Machine-learning estimates, not calculations

## ordered Hf0.5Zr0.5O2 [Pc, no. 7], (F_O–Fe_Zr) defect complex, an ordered alloy
ML-DFT-HSE06 results
binding energy Eb for F_O^0 + Fe_Zr^3- -> (F_O-Fe_Zr)^3- (positive means attraction): 0.75 eV

## 2H-MoS2 [P63/mmc], In on Mo's site next to N on S's site
ML-estimated DFT-HSE06 results
binding energy Eb for In_Mo^- + N_S^- -> (In_Mo-N_S)^2- (positive means attraction): -0.06 eV

## Si [Fd-3m, no. 227], vacancy-assisted diffusion of substitutional Zn on Si sites, diamond-cubic, q = 0
estimated DFT-HSE06 results
migration barrier: 1.51 eV

## CaF2 [Fm-3m], C on F's site next to C on F's site
estimated DFT-HSE06 results
binding energy Eb for Fermi energy at mid-gap (positive means attraction): 5.99 eV

## BAs [F-43m, no. 216], Br_i diffusion, zinc-blende, q = -1
ML-estimated DFT-r2SCAN results
migration barrier: 1.52 eV

## beta-Ga2O3 [C2/m], Hf on Ga's site next to Si on Ga's site
ML-predicted DFT-HSE06 results
binding energy Eb for Hf_Ga^+ + Si_Ga^+ -> (Hf_Ga-Si_Ga)^2+ (positive means attraction): -0.28 eV

## zinc-blende InP [F-43m, no. 216], (Ti_In–V_In) defect complex
estimated DFT-HSE06 results
remark: shallow levels aren't counted
charge-state transition level (−/2−) referenced to the VBM: 0.71 eV

## monoclinic HfO2 [P21/c], K on Hf's site next to Na on Hf's site
ML-estimated DFT-HSE06 results
remark: shallow levels aren't counted
charge-state transition level (0/−) under the CBM: 4.51 eV

## alpha-quartz GeO2, (Sr_Ge–V_Ge) defect complex
ML-predicted DFT-HSE06 results
binding energy Eb for Sr_Ge^0 + V_Ge^0 -> (Sr_Ge-V_Ge)^0 (positive means attraction): 3.91 eV

## wurtzite AlN [P63mc, no. 186], (Br_N–Ti_Al) defect complex
ML-DFT-HSE06 results
remark: shallow levels aren't counted
charge-state transition level (2+/+) referenced to the VBM: 3.39 eV

## MgO [Fm-3m], C on Mg's site next to Te on O's site
estimated DFT-HSE06 results
binding energy Eb for C_Mg^2+ + Te_O^2+ -> (C_Mg-Te_O)^4+ (positive means attraction): 1.09 eV

## Y2O3 [Ia-3, no. 206], Ge_i diffusion, bixbyite, q = +2
ML-DFT-r2SCAN results
migration barrier: 1.42 eV